formula  symmetry  case  theory  remark  result
ZrGe contact on GaN(0001)  -  -  ML-r2SCAN with HSE06 band edges  this method failed a lab check  φBn 0.92 eV
BiNdSbI3  Fddd  -  ML-r2SCAN+rVV10  4f levels left out  predicted Eg 0.53 eV
MgY4Si3  I4/mcm  -  ML-r2SCAN  -  shear modulus μ 48.0 GPa
TiCu3NaS4(100) slab  P-43m  -  ML-r2SCAN  -  surface energy per unit area 0.46 J/m2
junction between Si1−xGex (x = 0.71875) and Si0.875Ge0.09375Sn0.03125, coherently strained to (001)-oriented Si  -  -  ML-HSE06 + spin-orbit coupling  this method failed a lab check  conduction band lineup (Si0.875Ge0.09375Sn0.03125 measured from Si0.28125Ge0.71875) -0.24 eV
NpP4S12  I41/a  -  ML-r2SCAN+rVV10  -  heat of formation -0.54 eV atom⁻¹
LaCa3As3  P213  lanthanum-site zirconium, Δμ at the growth limit of lowest defect ΔHf  ML-r2SCAN+rVV10 with HSE06 band edges  further charges may be stable  defect formation energy E^f for a mid-gap Fermi level 0.99 eV
P6322 Ni3N(11-21)/Immm NaZr(112) junction, fit 4  -  -  ML-r2SCAN+rVV10  this method failed a lab check  work of interfacial separation 2.75 J/m2
Cmcm ScSi(111)/Pmc21 AlGaN2(100) [wurtzite (11-20)] junction  -  -  ML-r2SCAN+rVV10  this method failed a lab check  work of interfacial separation 2.03 J/m2
Ti2Zn2BaO7  I4/mmm  -  ML-r2SCAN  -  clamped-ion permittivity ε∞ computed with the r2SCAN functional 5.50
K2Pb(H2As2O7)2·2H2O  P-1  -  ML-r2SCAN+U and HSE06  -  static εr 8.2
Rb11Ta7AuBr45  I-42m  (102) surface  ML-r2SCAN+rVV10  -  surface energy per unit area 0.16 J/m2